# A fitted model's guesses for materials that may not exist (not first-principles results)

Within ML-r2SCAN meta-GGA, a neutral O vacancy in Fe7LaPdNb15O48 (space group P1) (O-rich) is found to have a formation energy of 3.45 eV. amorphous Si59Fe21Hf20 oxynitride with 15% N was studied in ML-r²SCAN with HSE06's shift (remark: a learned potential made the glass; this method failed a lab check), where its predicted Tauc gap equals 4.42 eV. Within ML-r2SCAN meta-GGA, Bi4 Mn1 Pd16 Sb3 (space group R3̄m, #166) is found to have a bulk modulus of 120 GPa. Within ML-DFT-LDA, the (001) surface of V3N (space group Pnma) is found to have a work function of 4.11 eV. The (001) surface of MnFe4CoIr10 (space group P1) was studied in ML-r2SCAN meta-GGA, where its surface energy equals 2.59 J/m². monolayer MoSi2N4 on Pd(111) was studied in ML-r²SCAN+rVV10, where its unrelaxed work of separation equals 0.61 J/m². The (01-18) surface of V2NH (space group R-3m) was studied in ML-r2SCAN meta-GGA, where its work function equals 3.55 eV. Within ML-HSE06 hybrid DFT, a (011) slab of Cs3 In1 P2 (space group P2₁/c, #14) (from the bulk band edges) is found to have an ionization energy of 2.38 eV. Within ML-r2SCAN meta-GGA, the 3C-SiC(110)–Ru interface is found to have an interface energy of 2.31 J/m². Within ML-RPBE, a (101̄1) slab of B2 Nb1 (space group P6/mmm, #191) is found to have an adsorption energy of N by RPBE of -0.59 eV. Hf₁₉.₂Ta₁₄.₇Zr₃.₈O₂₁.₈N₄₀.₅ glass was studied in ML-r²SCAN+rVV10 (remark: a learned potential made the glass), where its Young's modulus equals 162 GPa. Within ML-r²SCAN+U, Fe4 Mg1 S30 Si10 Sr3 (space group P1, #1) is found to have a predicted band gap of 1.38 eV. Within ML-r2SCAN meta-GGA, Ni2 Rh1 Te4 (space group Imma, #74) is found to have a predicted band gap of 0.00 eV. Fe on Sb's site in Sb2O3 (space group Pccn) (in the growth that favours it most) was studied in ML-r²SCAN with HSE06 band edges (remark: further charges may be stable), where its formation energy with Fermi level in mid gap equals 1.35 eV. Within ML-r²SCAN+rVV10, a (001) slab of Ca1 In2 Tm1 (space group P4/mmm, #123) is found to have a surface energy of 1.12 J/m². Within ML-r²SCAN+rVV10, Cu2HgPdI4Cl4 (space group P21) is found to have a formation energy of -0.49 eV per atom. Ag6 Cu6 Mn2 S3 (space group R3̄, #148) was studied in ML-HSE06 hybrid DFT, where its predicted band gap equals 0.00 eV. Within ML-r²SCAN+rVV10, InH₂₃C₂₆O₅ (space group I4̄, #82) (temperature: 300) is found to have a mean lattice thermal conductivity with one isotope of each element at 300 K by the Boltzmann equation in r2SCAN of 1.37 W/(m K). Within ML-r²SCAN and r²SCAN+rVV10, Al3 Bi1 Te6 (space group C2, #5) is found to have a static dielectric constant of 14.8. Cd(0001) on a LaAlO₃(101̄4) (rhombohedral perovskite type) substrate was studied in ML-r²SCAN+rVV10 (remark: this method failed a lab check), where its work of separation equals 0.63 J/m². Ge4 Pr3 Sn4 (space group Immm, #71) was studied in ML-r2SCAN meta-GGA, where its phonon-limited resistivity at 300 K equals 54 μΩ cm. Ge1 Ni3 (space group Imm2, #44) was studied in ML-r2SCAN meta-GGA, where its bulk modulus equals 208 GPa. Within ML-HSE06 with spin–orbit coupling, the interface of GaAs₁₋ₓPₓ (x = 0.0625) with InAs₁₋ₓPₓ (x = 0.6875) on a (110) InAs₀.₈₁₂₅P₀.₁₈₇₅ substrate (remark: this method failed a lab check) is found to have a hole barrier from the first layer into the second of 0.45 eV. Neutral V_O in Cd4 O3 Te1 (space group P4̄3m, #215) (O-rich) was studied in ML-r2SCAN meta-GGA, where its formation energy equals 2.20 eV.